Ia-3 Pr2O3(110) on P63/m Ba4Ta2O9(10-10) | ML-r²SCAN+rVV10 (remark: this method failed a lab check) | ideal work of separation (W_sep): 1.2 J m-2
monoclinic LuTaO4 (lutetium orthotantalate) (space group C2/c), W incorporated on the Ta sublattice | ML-DD-RSH-CAM (remark: further charges may be stable) | trap level Et − Ev (0/-1): 5.1 eV
orthorhombic Sb4GaSe2 (space group Cmcm), (0 1 1) surface | ML-r2SCAN | E_vac − EF: 4.7 eV
monoclinic Y4Ga2Si5 (space group P2/m) | ML-r2SCAN | incompressibility: 89 GPa
TaB2(10-11) [P6/mmm]/TiO2(100) [P4_2/mnm], fit 3 | ML-r²SCAN+rVV10 (remark: this method failed a lab check) | ideal work of separation (W_sep): 1.1 J m-2
melt-quenched amorphous 75TeO2-19Bi2O3-6GeO2 (mol%) | ML-r2SCAN (remark: a learned potential made the glass) | ε(0): 23
In2HfI4Cl2 (space group C2/m) | ML-r²SCAN+rVV10 | formation energy from the elements: -1.1 eV atom⁻¹
a-Ga73W27 | ML-r2SCAN (remark: a learned potential made the glass) | volumetric mass density: 9.9 g/cm³
rhombohedral KBeAlHg4Te7 (space group R-3m) | ML-r²SCAN+rVV10 | lattice contribution to the thermal conductivity at 300 K (directional average, single isotope per element, r2SCAN + BTE): 0.4 W/(m K)
GaP0.125Sb0.875/Al0.875Ga0.125As0.1875Sb0.8125 on InP(001) | ML-HSE06+SOC (remark: this method failed a lab check) | conduction-band offset (Al0.875Ga0.125As0.1875Sb0.8125 minus GaP0.125Sb0.875): 0.0 eV
CaNi2Sb2 (space group P21/m) | ML-r2SCAN | plasma frequency ωp: 4.0 eV
monoclinic ordered In0.5Ga0.5Fe2AgSe4 (space group Pc), at 300 K | ML-r²SCAN+rVV10 | monoisotopic lattice thermal conductivity: 1.1 W/(m K)
triclinic AlZn2Ge3Te2Se6 (space group P-1) | ML-r2SCAN | incompressibility: 19 GPa
Au(111) [Fm-3m]/Nb(110) [Im-3m] | ML-r²SCAN+rVV10 (remark: this method failed a lab check) | ideal work of separation (W_sep): 3.8 J m-2
rhombohedral ordered Mg0.5Zn0.5O (space group R-3m), Li incorporated on the Zn sublattice | ML-r²SCAN with HSE06 band edges (remark: further charges may be stable) | trap level Et − Ev (0/-1): 0.6 eV
interface of InP0.625As0.375 with Al0.3125In0.6875As, coherently strained to (001)-oriented InP | ML-HSE06+SOC (remark: this method failed a lab check) | valence-band offset (InAs0.375P0.625 minus In0.6875Al0.3125As): -0.1 eV
interface of Ba0.5Sr0.5Sn0.25Ge0.75O3 with SrHf0.25Zr0.75O3, coherently strained to (001)-oriented KTaO3 | an ML model of a dielectric-dependent hybrid+SOC (remark: this method failed a lab check) | conduction-band offset (SrZr0.75Hf0.25O3 minus Ba0.5Sr0.5Sn0.25Ge0.75O3): 3.5 eV
triclinic ordered MgSi0.5Ge0.5N2 (space group P-1), (0 0 1) surface, from the bulk band edges | ML-HSE06 | E_vac − E_VBM: 5.9 eV
monoclinic Tc2SnTeMo4Se8S2 (space group C2/c), temperature: 300 | ML-r²SCAN+rVV10 | lattice contribution to the thermal conductivity at 300 K (directional average, single isotope per element, r2SCAN + BTE): 3 W/(m K)
monoclinic BiP3O9 (bismuth metaphosphate) (space group P2_1/c) | ML-r²SCANh | ε∞: 2.9
orthorhombic GdSn2 (space group Cmcm) | ML-PBEsol | bulk resistivity at room temperature: 26 μΩ cm
hexagonal K3F4 (space group P6_3/m) | ML-HSE06 | estimated band-gap energy: 2.2 eV
1L-Sb2Te3 on a Re(0001) electrode | ML-r²SCAN+rVV10 | ideal work of separation (unrelaxed): 1.8 J m-2
orthorhombic Mg2BePu2 (space group Amm2) | ML-r2SCAN | plasma frequency ωp: 1.7 eV